At the ML-DFT-r2SCAN level, Fe2GeSe3 (Cc) shows a phonon free energy at 50 K of 27.2 meV/atom.

At the ML-DFT-r2SCAN level, ordered Mg0.75Zn0.25O (Pm-3m) shows a phonon free energy at 50 K of 67.8 meV/atom.

At the ML-DFT-r2SCAN level, La14Ti7In11NiPt (P-42m) shows a phonon free energy at 50 K of 18.6 meV/atom.

According to ML-DFT-r2SCAN, ordered LaSi0.5Ge0.5HN2 (C2) has a phonon free energy at 50 K of 99.7 meV/atom.

According to ML-DFT-r2SCAN, Au2GaS3 (Cc) has a phonon free energy at 50 K of 32.2 meV/atom.

According to ML-DFT-r2SCAN, V6WAl (Amm2) has a phonon free energy at 50 K of 39.7 meV/atom.

According to ML-r²SCAN+rVV10, SnTe2 (Pa-3) has a phonon free energy at 50 K of 12.6 meV/atom.

According to ML-r²SCAN+rVV10, Ta2NbAg9Se6O6 (P212121) has a phonon free energy at 50 K of 35.7 meV/atom.

According to ML-r²SCAN+U, SrCuSi2O6 (C2/c) has a phonon free energy at 50 K of 83.9 meV/atom.

According to ML-r²SCAN+U, CuMoO4 (I4122) has a phonon free energy at 50 K of 69.8 meV/atom.

At the ML-r²SCAN+rVV10 level, Li2SnTe3 (Imm2) shows a phonon free energy at 50 K of 27.8 meV/atom.

According to ML-DFT-r2SCAN, Ba3Gd5O12 (I212121) has a phonon free energy at 50 K of 44.5 meV/atom.

According to ML-r²SCAN+U, NbAl3Mo3As2O18 (P-1) has a phonon free energy at 50 K of 78.7 meV/atom.

At the ML-r²SCAN+rVV10 level, delafossite KCeS2 shows a phonon free energy at 50 K of 29.2 meV/atom.

At the ML-DFT-r2SCAN level, Mg2Pb3O8 (R-3m) shows a phonon free energy at 50 K of 60.5 meV/atom.

At the ML-DFT-r2SCAN level, Ba2Pd3O8 (C2/m) shows a phonon free energy at 50 K of 63.4 meV/atom.

According to ML-r²SCAN+rVV10, LiB2Se3 (P-3m1) has a phonon free energy at 50 K of 57.5 meV/atom.

According to ML-DFT-r2SCAN, La2SeF4 (R-3m) has a phonon free energy at 50 K of 37.6 meV/atom.

According to ML-DFT-r2SCAN, LiScO2 (R-3m) has a phonon free energy at 50 K of 66.5 meV/atom.

At the ML-r²SCAN+rVV10 level, Tl2CO3 (C2/m) shows a phonon free energy at 50 K of 73.2 meV/atom.

According to ML-DFT-r2SCAN, YMg3Sc2CrN7 (Pm) has a phonon free energy at 50 K of 73.5 meV/atom.

According to ML-DFT-r2SCAN, KSrAsCN4 (P-1) has a phonon free energy at 50 K of 80.5 meV/atom.

According to ML-r²SCAN+U, double perovskite La2NiMnO6 (P21/c) has a phonon free energy at 50 K of 59.8 meV/atom.

According to ML-r²SCAN+U, MnP2O6 (C2/c) has a phonon free energy at 50 K of 95.7 meV/atom.

According to ML-DFT-r2SCAN, RbHfGaCu3Se5 (P-1) has a phonon free energy at 50 K of 22.9 meV/atom.

At the ML-DFT-r2SCAN level, MgAlO(VO4) (P21/c) shows a phonon free energy at 50 K of 82.6 meV/atom.

According to ML-r²SCAN+rVV10, Mg2Ge2As3N (C2) has a phonon free energy at 50 K of 44.9 meV/atom.

At the ML-DFT-r2SCAN level, Sm2Cu(CrO4)2(TeO3)2 (I41md) shows a phonon free energy at 50 K of 69.1 meV/atom.

According to ML-r²SCAN+U, Mg2NiTa2O8 (C2/c) has a phonon free energy at 50 K of 71.4 meV/atom.

At the ML-DFT-r2SCAN level, LiYS2 (R-3m) shows a phonon free energy at 50 K of 36.6 meV/atom.

According to ML-r²SCAN+rVV10, CaI2 (Pnnm) has a phonon free energy at 50 K of 16.0 meV/atom.

At the ML-DFT-r2SCAN level, Sc2MgTiO (P4/mmm) shows a phonon free energy at 50 K of 46.7 meV/atom.